ML-DFT-r2SCAN gives Sr3MnAs3Pd2Pt3 [Imm2] an αs (opaque sample) of 53.3 %.

ML-DFT-r2SCAN gives ScPdBe4 [Pbam] an αs (opaque sample) of 43.1 %.

ML-DFT-r2SCAN gives TiNi3Zn2 [P4/mmm] an αs (opaque sample) of 38.4 %.

ML-DFT-r2SCAN gives LaZn4Ga2 [Cmmm] an αs (opaque sample) of 35.1 %.

ML-DFT-r2SCAN gives CaMg5Ga2 [Immm] an αs (opaque sample) of 34.1 %.

ML-DFT-r2SCAN gives Sc2CoPt3 [Immm] an αs (opaque sample) of 42.9 %.

ML-DFT-r2SCAN predicts that Y7AlZnFe4 [P2_1/m] has an αs (opaque sample) of 45.2 %.

ML-DFT-r2SCAN predicts that BaPd2Ge2 [I4/mmm] has an αs (opaque sample) of 42.3 %.

ML-DFT-r2SCAN gives Sc10Zn3As3 [P-62m] an αs (opaque sample) of 48.7 %.

ML-DFT-r2SCAN gives Mn2AlC [P6_3/mmc] an αs (opaque sample) of 48.0 %.

ML-DFT-r2SCAN predicts that ScRu2Si2 [I4/mmm] has an αs (opaque sample) of 46.5 %.

ML-DFT-r2SCAN gives La2ZrIrRb2O2 [P-4m2] an αs (opaque sample) of 62.6 %.